Neural-network predictions for real and hypothetical materials:

ML-r²SCAN run on Mn2FeInN (P4/mmm, tetragonal) finished: A^U = 0.206
ML-r²SCAN run on K3Sc3HfS8 (R-3m) finished: basal-plane hole effective mass = 0.46 m_e
ML-r²SCAN run on Ca2NiPt (P2_1/m, monoclinic) finished: lowest plasmon excitation energy = 8.1 eV
ML-r2SCANh run on Ag2BeGeSe4 (Pc, monoclinic) finished: magnetization M = 0.000 μ_B/atom
ML-r2SCAN+rVV10 run on Pb(111)/YAlO3(001) (orthorhombic perovskite type) interface (remark: this method failed a lab check) finished: min(W_sep, 2γ_metal) = 0.57 J m⁻²
ML-r²SCAN run on Ba4Sr2VCO16 (Cm, monoclinic), temperature: 300 K finished: lattice thermal conductivity = 1.03 W/m·K
ML-r2SCAN+rVV10 with HSE06 band edges run on ordered Mg0.75Cd0.25Te (P-4m2, tetragonal), Co_Mg, Δμ at the growth limit of lowest defect ΔHf (remark: further charges may be stable) finished: charge-state +1 formation energy (EF at the VB maximum) = 0.40 eV
ML-r²SCAN run on BaCdBi2 (I4/mmm, tetragonal) finished: DOS at the Fermi level = 0.153 per eV per atom